Note: every value here is a machine-learned estimate of the named method's result; none was calculated or measured. Some random noise has been added.

ML-estimated HSE06 association energy (neutral defects, > 0 is attractive) for Be on Ge's site next to Co on Si's site in zinc-blende SiGe (F-43m, an ordered alloy): about 0.5 eV.
The ML-estimated HSE06 result for the binding energy of the complex (positive = bound) for neutral pair from neutral constituents of Na on Si's site next to O on Si's site in zinc-blende SiGe (F-43m, an ordered alloy) is 2.2 eV.
ML-estimated HSE06 predicts the stepwise interstitial binding energy for interstitial Pd attached to a vacant site bordered by four Ge in substitutional positions in Si (remark: all defects neutral) to be 3.2 eV.
The pair binding energy (positive if bound) for neutral pair from neutral constituents that ML-estimated HSE06 assigns to the Zn_{i}-Sc_{Si} complex in zinc-blende SiGe (#216, ordered alloy) is 3.17 eV.
Entry for the Co-H pair (Co_i–H_Ge) in Ge: ML-estimated HSE06 E_bind (energy released on pairing) for neutral pair from neutral constituents = about 2.5 eV.
The ML-estimated HSE06 result for the binding energy (positive if they attract) (between neutral defects) of substitutional Au on the Si site next to substitutional O on the Ge site in zinc-blende GeSi (F-43m, cubic, an ordered alloy) is about 1.97 eV.
